A fitted model's guesses (not calculations):

We ran ML-r2SCAN+rVV10 on an Ag3Sn(001)/ZrAl3(001) junction (remark: this method failed a lab check) and found that its ideal work of separation (W_sep) is 2.22 J/m^2.
When Pm-3m Ca3SnO(100) on Pm-3m HoMg(100) is calculated with ML-r2SCAN+rVV10 (remark: this method failed a lab check), the ideal work of separation (W_sep) is 1.54 J/m^2.
When a Ta5Si3(101)/BaCO3(001) junction is calculated with ML-r2SCAN+rVV10 (remark: this method failed a lab check), the ideal work of separation (W_sep) is 1.00 J/m^2.
We ran ML-r2SCAN+rVV10 on a TiO(001)/Co2MnGa(100) junction, lattice match 3 (remark: this method failed a lab check) and found that its ideal work of separation (W_sep) is 4.08 J/m^2.
We ran ML-r2SCAN+rVV10 on a ferroelectric orthorhombic HfO2(110)/WSe2(0001) junction (remark: this method failed a lab check) and found that its ideal work of separation (W_sep) is 0.49 J/m^2.
We ran ML-r2SCAN+rVV10 on a ScNi2(110)/SnSe(100) [Pnma] junction (remark: this method failed a lab check) and found that its ideal work of separation (W_sep) is 2.24 J/m^2.
When a LaFeO3(001)/Ca2Ta2O7(110) junction is calculated with ML-r2SCAN+rVV10 (remark: this method failed a lab check), the ideal work of separation (W_sep) is 1.19 J/m^2.
When a Bi2Te2Se(0001)/NaCl(100) junction is calculated with ML-r2SCAN+rVV10 (remark: this method failed a lab check), the ideal work of separation (W_sep) is 0.21 J/m^2.